Surrogate-model predictions

[ML-predicted r²SCAN+rVV10] P6₃/mmc BaAgP(101̄2)/I4̄ InPS₄(100) interface: ideal work of separation = 0.9 J m-2
[ML-predicted r²SCAN+rVV10] Pm3̄n W(110)/Cmc2₁ Si₂N₂O(110) interface (remark: this method failed a lab check: work of separation): ideal work of separation = 2.7 J m-2
[ML-predicted r²SCAN+rVV10] Pm3̄m TaIr₃(100)/Cmcm NbB(111) interface: ideal work of separation = 5.9 J m-2
[ML-predicted r²SCAN+rVV10] Pnma SrNbO₃(010)/P6̄m2 WC(101̄0) interface: ideal work of separation = 3.3 J m-2
[ML-predicted r²SCAN+rVV10] Cmcm CaSO₄(001)/P3̄1m InSiTe₃(0001) interface: ideal work of separation = 0.2 J m-2
[ML-predicted r²SCAN+rVV10] P6₃/mcm Nb₅N₆(0001)/Pm3̄m VRh₃(100) interface: ideal work of separation = 2.7 J m-2
[ML-predicted r²SCAN+rVV10] Fm3̄m LuS(100)/P6̄m2 GaSe(0001) interface (remark: this method failed a lab check: work of separation): ideal work of separation = 0.5 J m-2
[ML-predicted r²SCAN+rVV10] I4/mmm SrGa₄(112)/P6/mmm YSi₂(101̄0) interface: ideal work of separation = 1.5 J m-2
[ML-predicted r²SCAN+rVV10] P4/mbm V₃B₂(100)/Pm3̄m TmMg(100) interface: ideal work of separation = 3.5 J m-2
[ML-predicted r²SCAN+rVV10] P6₃/mmc TaS₂(0001)/Imm2 Cu₂SnTe₃(101) interface: ideal work of separation = 0.7 J m-2
[ML-predicted r²SCAN+rVV10] Ta(110)/CoSi(110) (remark: this method has passed no lab check, and failed one on pairs that react): ideal work of separation = 4.2 J m-2
[ML-predicted r²SCAN+rVV10] I4/mmm Hf₃Te₂(001)/P4̄3m Cu₃TaS₄(100) interface (remark: this method failed a lab check: work of separation): ideal work of separation = 0.7 J m-2
[ML-predicted r²SCAN+rVV10] Pmmn RuB₂(100)/Pnma ZrPtGe(001) interface: ideal work of separation = 3.8 J m-2
[ML-predicted r²SCAN+rVV10] P6₄22 TaSi₂(101̄0)/Fm3̄m Rb₂O(110) interface (remark: this method failed a lab check: work of separation): ideal work of separation = 2.5 J m-2
[ML-predicted r²SCAN+rVV10] I4/m Zr₅Te₄(110)/R3̄c InF₃(011̄2) interface (remark: this method failed a lab check: work of separation): ideal work of separation = 1 J m-2
[ML-predicted r²SCAN+rVV10] P6₃/mmc Er(101̄0)/I4/mmm ZrAl₃(001) interface: ideal work of separation = 2.9 J m-2
[ML-predicted r²SCAN+rVV10] Fd3̄m Ge(100)/P6₃/mmc MnTe(101̄2) interface: ideal work of separation = 1.1 J m-2
[ML-predicted r²SCAN+rVV10] Pm3̄m VIr₃(110)/R3c LiNbO₃(112̄0) interface (remark: this method failed a lab check: work of separation): ideal work of separation = 2.3 J m-2
[ML-predicted r²SCAN+rVV10] I4̄ ZnAl₂Se₄(100)/I4/mmm Ba₂ZrS₄(001) interface: ideal work of separation = 0.2 J m-2
[ML-predicted r²SCAN+rVV10] P3̄m1 MgAl₂C₂(0001)/Pmc2₁ ScAlN₂(100) [wurtzite (11-20)] interface: ideal work of separation = 1.7 J m-2
[ML-predicted r²SCAN+rVV10] Pbca ZnSb(010) on P63mc KSnAs(10-10): ideal work of separation = 0.6 J m-2
[ML-predicted r²SCAN+rVV10] P6₃/mmc Ti₂AlN(0001)/P6₃/mmc Ru(101̄1) interface: ideal work of separation = 6.4 J m-2
[ML-predicted r²SCAN+rVV10] P3̄m1 La₂O₃(011̄1)/Ia3̄ Ho₂O₃(110) interface: ideal work of separation = 1.6 J m-2
[ML-predicted r²SCAN+rVV10] P4/mmm TiAlN₂(001) [rock salt (100)]/Fm3̄m Ar(110) interface (remark: this method failed a lab check: work of separation): ideal work of separation = 0.2 J m-2
[ML-predicted r²SCAN+rVV10] I4/mmm In(001)/I4₁/amd Sn(101) interface: ideal work of separation = 1 J m-2
[ML-predicted r²SCAN+rVV10] Pd(001)/Sn-terminated CaSnO₃(010) (remark: this method failed a lab check: a work of adhesion's change between two substrates): ideal work of separation = 2 J m-2
[ML-predicted r²SCAN+rVV10] Fm3̄m Ag(111)/P6/mmm NbB₂(101̄1) interface: ideal work of separation = 2.1 J m-2
[ML-predicted r²SCAN+rVV10] P4₁2₁2 SiO₂(001)/Fm3̄m RbCl(100) interface: ideal work of separation = 0.7 J m-2
[ML-predicted r²SCAN+rVV10] Fm3̄m TiN(100)/Pnnm Ti₂Se(100) interface: ideal work of separation = 2 J m-2
[ML-predicted r²SCAN+rVV10] P6₃/mcm Zr₅Si₃(101̄0)/Pnma LaInO₃(100) interface (remark: this method failed a lab check: work of separation): ideal work of separation = 3.3 J m-2
[ML-predicted r²SCAN+rVV10] Pnma Cr₃C₂(101)/P4₂/mnm CrO₂(100) interface: ideal work of separation = 3.4 J m-2
[ML-predicted r²SCAN+rVV10] I4/mmm WSi₂(101)/Cmcm TiSi₂(021) interface: ideal work of separation = 2.7 J m-2